Q: What does ML-r2SCAN give for orthorhombic Ga1 Pt2 Sr2 [Immm]?
A: The predicted band gap with SOC is 0.0 eV.

Q: What does ML-r2SCAN+rVV10 and r2SCAN give for rhombohedral Be1 In1 P1 S1 [R3m]?
A: The frequency of the most intense IR-active phonon is 491 cm⁻¹.

Task: estimate the ML-r2SCAN result for tetragonal Gd1 H2 K1 La1 Se2 [I4/mmm].
Answer: magnetization M 0.03 μB per atom

Task: estimate the ML-r2SCAN result for triclinic Ca3 Mn6 O20 Sn3 Zr1 [P1].
Answer: polaronic binding energy of a hole 155 meV

Task: estimate the ML-r2SCAN result for monoclinic Al1 F4 Tl1 [C2/c].
Answer: band gap Eg neglecting spin-orbit coupling (r2SCAN) 4.9 eV

Task: estimate the ML-r2SCAN result for orthorhombic Be2 Fe1 Sc1 [Pbam].
Answer: absorption cross section per particle volume (C_abs/V) for a small sphere immersed in water, 400 to 700 nm 17 μm²/μm³

Task: estimate the ML-rev-vdW-DF2 result for monoclinic Cr16 O64 Ti1 Zr7 [C2/m].
Answer: magnetization M 0.00 μB per atom

Task: estimate the ML-r2SCAN result for LiCu8Se6 [R-3].
Answer: imaginary part of the interband dielectric function at 3 eV 5.6